All values below are estimates from a machine-learned model of what the named method would give, not calculations or measurements. Some random noise has been added.

The ML-r2SCAN meta-GGA value of the bulk-to-interface segregation energy for an interstitial fluorine atom at the buried interface of a-Si₀.₇Ge₀.₃O₂-covered silicon(001) (remark: an idealized interface; a learned potential made the glass) is -3.1 eV.
For reference, the ML-r2SCAN meta-GGA interfacial work of separation for indium(101) on hafnium monosilicide (111) (FeB type) with hydrogen impurities at 3.1e14 cm⁻² between them (remark: not checked against measurements) is about 1.04 J m⁻².
For the nickel(111)/Hf-terminated strontium hafnate (101) (orthorhombic perovskite type) junction incorporating chlorine at a dose of 9.0e14 cm^-2 (remark: this method failed a lab check: a work of adhesion's change between two substrates), the relaxed interfacial work of separation at the ML-r²SCAN+rVV10 level of theory is 0.47 J m⁻².
Based on ML-r2SCAN meta-GGA, the relaxed separation work (lower of the values for leaving the impurity on the film or on the substrate) for the interface between copper(111) and Ta-terminated ditantalum nitride (0001) (ε-Fe2N type) containing 6.9e14 chlorine atoms per square centimetre (remark: not checked against measurements) is estimated at about 0.0 J m⁻².
The binding energy of the complex for neutral pair from neutral constituents (energy cost of separating the pair) that ML-HSE06 hybrid DFT assigns to the lithium–cadmium complex (Liᵢ–Cd_Ge) in zinc blende Si₀.₅Ge₀.₅ (compositionally ordered alloy) is 1.9 eV.
System: silver(001) on zirconia(101) (tetragonal zirconia structure) with 6.6e14 atoms/cm² of carbon trapped beneath the film (remark: not checked against measurements); functional: ML-r2SCAN meta-GGA; relaxed separation work: 0.5 J m⁻².
This section concerns the Ta-Al pair (Ta(Ge)–Al(Ge)) in diamond-cubic germanium (Fd3̄m), whose binding energy (positive if they attract) (between neutral defects) in ML-HSE06 hybrid DFT is 0.21 eV.
For a system consisting of one tellurium atom in place of a host Si atom at the buried interface of yttrium (hcp)-covered silicon(110) (remark: an idealized interface), the ML-r2SCAN meta-GGA best-site segregation energy is about -2.31 eV.
Entry for the Clᵢ–Nb_B complex in zinc-blende BN: ML-HSE06 hybrid DFT binding energy (positive if they attract) (between neutral defects) = 4.1 eV.
In ML-r²SCAN+rVV10, the relaxed work of separation associated with molybdenum(110) bonded to tantalum(V) nitride (110) (pseudobrookite type) with hydrogen at 4.4 atoms per nm² in between (remark: this method failed its lab check) is 2.2 J m⁻².
In ML-r2SCAN meta-GGA, the relaxed work of separation (cost per unit area of detaching the film, with the impurity on the more favourable face) associated with vanadium pentoxide (001) (shcherbinaite type) coated with copper(111), with 0.64 ML of hydrogen at the boundary (remark: not checked against measurements) is 0.33 J m⁻².
The association energy (isolated defects minus complex) for neutral defects for a bromine dopant on a germanium site neighboring a strontium dopant on a silicon site (BrGe–SrSi) in zinc-blende Si<sub>0.5</sub>Ge<sub>0.5</sub> (ordered alloy structure), according to ML-HSE06 hybrid DFT, is about 3.5 eV.
